Surrogate-model predictions

According to ML-r2SCAN+rVV10, an Im-3m Fe(100)/P4<sub>2</sub>/mnm SnO<sub>2</sub>(101) junction (remark: this method failed a lab check: work of separation) has a work of separation of 2.61 J/m².

According to ML-r2SCAN+rVV10, a P4/mmm FeNi(001)/I23 Bi<sub>12</sub>GeO<sub>20</sub>(100) junction (remark: this method failed a lab check: work of separation) has a work of separation of 1.75 J/m².

According to ML-r2SCAN+rVV10, a Fm-3m Au(100)/P6<sub>3</sub>/mmc Ti<sub>3</sub>Al(0001) junction has a work of separation of 3.96 J/m².

At the ML-r2SCAN+rVV10 level, Pm-3m ThRh3(111) on Fm-3m Xe(111) (remark: this method failed a lab check: work of separation) shows a work of separation of 0.3 J/m².

According to ML-r2SCAN+rVV10, Ibam V6Si5(110) on P63/mmc Sr(0001) has a work of separation of 2.13 J/m².

At the ML-r2SCAN+rVV10 level, a R3m MoS<sub>2</sub>(0001)/Fm-3m K<sub>2</sub>SiF<sub>6</sub>(111) junction shows a work of separation of 0.24 J/m².

At the ML-r2SCAN+rVV10 level, a P6/mmm YSi<sub>2</sub>(10-11)/Pm-3m NbO(100) junction shows a work of separation of 2.56 J/m².

At the ML-r2SCAN+rVV10 level, a P4<sub>2</sub>/ncm AuBr(001)/C2/m AlNbO<sub>4</sub>(001) junction shows a work of separation of 0.19 J/m².